Estimates, from a fitted model

# ML-estimated lattice parameter a [Å]
I4/m Hf5Ge4B4 5.87
P4/nmm Ba0.75Mg0.25ZnSbF 4.47
F-43m Cr4GaNaSe8 10.6
R-3 MnLiF6 5.03
P6_3/mmc BaSn2.89Ga0.11 9.1
P-62m Cd2P 7.2
P63mc Dy4OBr6 9.5
R-3 Sc0.0085Mn0.25Cd0.25In0.1615Fe0.25PSe3 8.4
F-43m Cu4PbY 7.1
Pm-3m CaPt6 5.07
I-43m Ca4Ga6SO12 8.9
P4/nbm CaLi2P4O12 9.1
Fm-3m Ga0.15Au0.85 6.30
F-43m PtSnAl 6.04
P-6 Eu7Cl0.96Bi0.04F6 7.1
I4/mmm Ba2Ru0.28Fe0.72O4 5.49